Surrogate-model predictions for possibly hypothetical materials:

| compound | symmetry | theory | electron effective mass m* [m_0] |
|---|---|---|---|
| KCd₂H₅ | #5 | ML-r2SCAN | 0.48 |